{"compound": "CaAl2GeTe4S2", "space_group": "P-1", "system": "neutral V_S defect, S-rich", "method": "ML-r2SCAN meta-GGA", "formation enthalpy [eV]": 2.30}
{"compound": "CdFeON", "space_group": "Pca21", "system": "neutral N vacancy, N-rich", "method": "ML-r2SCAN meta-GGA", "formation enthalpy [eV]": 1.29}
{"compound": "BaCoTe2O7", "space_group": "Ama2", "system": "neutral V_Te defect, Te-rich", "method": "ML-r2SCAN meta-GGA", "formation enthalpy [eV]": 5.17}
{"compound": "TiRh3Ir8", "space_group": "P-3m1", "system": "neutral Rh vacancy, Rh-rich", "method": "ML-r2SCAN meta-GGA", "formation enthalpy [eV]": 2.06}
{"compound": "Nb2VTe2Se4", "space_group": "P-62m", "system": "neutral v_Se defect, Se-rich", "method": "ML-r2SCAN+rVV10", "formation enthalpy [eV]": 2.72}
{"compound": "Na2HgGeS4", "space_group": "Pc", "system": "neutral V_Ge defect, Ge-rich", "method": "ML-r2SCAN meta-GGA", "formation enthalpy [eV]": 3.26}
{"compound": "V3SbO10", "space_group": "P1", "system": "neutral O vacancy, O-rich", "method": "ML-r2SCAN meta-GGA", "formation enthalpy [eV]": 1.62}
{"compound": "ZnWN2", "space_group": "R3m", "system": "neutral W vacancy, W-rich", "method": "ML-r2SCAN meta-GGA", "formation enthalpy [eV]": 4.11}